Estimates, from a fitted model

ML-estimated coefficient of thermal conductivity [W/(m K)]
Ag3NbS4 (Pmn2_1) is 0.89
InRbTe2 is 0.94
Sr1.5La0.5SbFeO6 is 3.06
LiNd2Ni2 is 13.7
Mg3Sn2Te6 is 0.97
CuS2Ni is 7.4
Cs4PdCl6 is 0.55
RuGe2 is 6.1
zinc metagermanate (ZnGeO3) is 7.2
PPd2 is 15.1
KNaO is 2.67
HfP0.6S1.4 is 4.81
K2YLuF8 is 2.74
ScZnSb (F-43m) is 21.0
KTl3S2 (P21/c) is 0.73
B3H9SBr is 2.30
Si0.96Pb0.04 is 23.4
NaMoBrO5 is 1.51
Mo0.28W0.72Se2 is 24.3
ZnI3 is 1.00
CeSb11.2Fe4N0.8 is 1.95
NaMn0.5Sn1.5S4 is 1.09
VGeTe3 is 1.47
Sc6PtS2 is 3.97